Estimates, from a fitted model

Columns: ML-estimated Debye temperature [kelvin]; ML-estimated polycrystalline shear modulus [GPa]; ML-estimated point of fusion [K]; ML-estimated formation enthalpy [eV/atom]
CoFeNbSi 420 93 1778 -0.46
Os4LaGe12 (Im-3, #204) 340 70 1580 -0.25
Pd7Mg4P6 270 43.8 1302 -0.66
Ta3Ce2Si5 (P4/mnc, #128) 330 80 2170 -0.71
ScPd0.94Cu0.06Si 360 64 1787 -1.01
LaFePO0.84F0.16 360 52 1785 -2.14
RhSBr 210 20.9 1054 -0.59
Ca0.04Sr0.96Pd3P 220 40.3 1438 -0.84
Cr6Ru6Si 470 111 1823 -0.11
Nb2AlN 510 112 2195 -0.85
Sc0.017Ba0.833Ir4As12 (Im-3, #204) 310 72 1653 -0.54
Ge3MnRh 340 58 1125 -0.32
Fe4HoAs12 410 87 1371 -0.37
Co4YCeC4 (P4/mmm, #123) 470 89 1773 -0.35
EuFeGe3 280 44.7 1207 -0.46
Al2.65Co0.35O4 880 120 2029 -3.27
NbBNi2 (Fm-3m, #225) 400 91 1735 -0.45
Ag2BPd3 250 42.6 1239 -0.18
MoOs4Pr2O14 360 60 1622 -1.94
Zn2Li3BaO6 440 46.1 1391 -1.96
In11AuCe3 190 30.2 1264 -0.48
ErBrS (P4/nmm, #129) 190 16.2 1554 -2.29
Cu2BS3 380 40.6 1199 -0.39
PrCoNi3 (I4mm) 280 43.9 1261 -0.23
Sn2NbHf3C2 330 83 2357 -0.77
CdHg4SeS4 (Imm2) 160 16.2 1123 -0.32
Tl0.92P0.08 80 6.4 490 0.02
ErSiPd2 270 49.5 1727 -1.01
Ta0.8Nb0.2P 480 126 2529 -0.97
OsCe3 140 16.7 1048 -0.28
RuAsTe0.96Sb0.04 380 86 1472 -0.40
Ca0.1Sr0.9Pd3P 230 41.0 1454 -0.84